Learned estimates of DFT results for possibly hypothetical materials

Cu$_{2}$SnSeS$_{2}$(010) in P2/c / ML-DFT (r2SCAN) / surface energy σ 0.3 J m-2
Ti2PtGa2 in P4/mbm, (221) surface / ML-DFT (PBEsol) / surface energy σ 1.9 J m-2
TcAs(111) in P2$_{1}$3 / ML-DFT (r2SCAN) / surface energy σ 1.5 J m-2
Ta$_{3}$Ga$_{2}$(110) in P4/mbm / ML-DFT (r2SCAN) / surface energy σ 2.8 J m-2
K2AsH in Cmcm, (001) surface / ML-DFT (r2SCAN) / surface energy σ 0.2 J m-2
SbGe$_{2}$Bi(100) in I$\bar{4}$2d / ML-r²SCAN+rVV10 / surface energy σ 0.5 J m-2
MgCuAl$_{4}$(100) in I4/mmm / ML-DFT (r2SCAN) / surface energy σ 1.0 J m-2
Yb3Pd4 in R-3, (0001) surface / ML-DFT (r2SCAN) / surface energy σ 1.2 J m-2
Ba$_{11}$Hf$_{3}$Zr$_{2}$S$_{23}$(30$\bar{1}$) in Cc / ML-DFT (r2SCAN) / surface energy σ 0.5 J m-2
YScTe$_{5}$W(116) in I$\bar{4}$m2 / ML-r²SCAN+rVV10 / surface energy σ 0.4 J m-2
AcCuPb$_{2}$(112) in P4/nmm / ML-r²SCAN+rVV10 / surface energy σ 0.9 J m-2
Zr2InGa2 in R-3m, (0001) surface / ML-DFT (r2SCAN) / surface energy σ 1.3 J m-2
Ba3Y2O6 in P-3m1, (01-14) surface / ML-DFT (r2SCAN) / surface energy σ 0.7 J m-2
Zr$_{5}$Rh$_{3}$N(10$\bar{1}$0) in P6$_{3}$/mcm / ML-DFT (LDA) / surface energy σ 2.1 J m-2
Bi2MnSnS6 in C2/m, (11-3) surface / ML-r²SCAN+rVV10 / surface energy σ 0.5 J m-2
La$_{3}$Au$_{4}$Sb$_{4}$(110) in Immm / ML-r²SCAN+rVV10 / surface energy σ 0.8 J m-2
Zn$_{3}$Zr$_{2}$O$_{7}$(010) in Cmc2$_{1}$ / ML-DFT (r2SCAN) / surface energy σ 1.3 J m-2
(NO$_{2}$)BiF$_{6}$(221) in Cmmm / ML-r²SCAN+rVV10 / surface energy σ 0.2 J m-2
La$_{5}$Ni$_{11}$(10$\bar{1}$4) in R3m / ML-DFT (r2SCAN) / surface energy σ 1.2 J m-2
LuBiO$_{2}$F$_{2}$(01$\bar{1}$2) in R3m / ML-DFT (r2SCAN) / surface energy σ 0.6 J m-2
NbNi2 in Fd-3m, (111) surface / ML-DFT (r2SCAN) / surface energy σ 2.5 J m-2
Cs8Ta6O19 in R-3, (01-12) surface / ML-DFT (r2SCAN) / surface energy σ 0.3 J m-2
YAg$_{4}$Bi$_{3}$Se$_{8}$(100) in C2 / ML-r²SCAN+rVV10 / surface energy σ 0.5 J m-2
NaZr$_{8}$Ag$_{3}$Sb$_{12}$(211) in P422 / ML-r²SCAN+rVV10 / surface energy σ 1.0 J m-2